Approximate values from a learned model for materials that may not exist (not simulated directly).

When Cs4Li3Ag2Sn3Sb2 (R3, no. 146) is calculated with ML-r²SCAN, the shear modulus of elasticity is 8.3 GPa.

We ran ML-r²SCAN on Ta2Nb14AlPd9W2 (Pma2, no. 28) and found that its shear modulus of elasticity is 67 GPa.

We ran ML-r²SCAN on InGa2Ge3 (R3) and found that its shear modulus of elasticity is 27.9 GPa.

We ran ML-r²SCAN+rVV10 on K3AlSe3 (P2_1/c, no. 14) and found that its shear modulus of elasticity is 8.5 GPa.

We ran ML-r²SCAN on Lu5Sn2Sb3Os10 (Cmmm, no. 65) and found that its shear modulus of elasticity is 99 GPa.

When Cs2HfSe3 (Cmcm) is calculated with ML-r²SCAN+rVV10, the shear modulus of elasticity is 10.4 GPa.

When RbHTeO4 (P1) is calculated with ML-r²SCAN, the shear modulus of elasticity is 13.8 GPa.

We ran ML-r²SCAN on ZnWO4 (P2_1/c, no. 14) and found that its shear modulus of elasticity is 91 GPa.

When Cr2PtMg (R-3, no. 148) is calculated with ML-r²SCAN, the shear modulus of elasticity is 62 GPa.

When C10H10Cl2N2O2 (P2_1, no. 4) is calculated with ML-r²SCAN+rVV10, the shear modulus of elasticity is 6.3 GPa.

When Sc2Mg6I (P-31m, no. 162) is calculated with ML-r²SCAN, the shear modulus of elasticity is 18.3 GPa.

When Sr3Zn2Sb4 (C2/m, no. 12) is calculated with ML-r²SCAN, the shear modulus of elasticity is 21.6 GPa.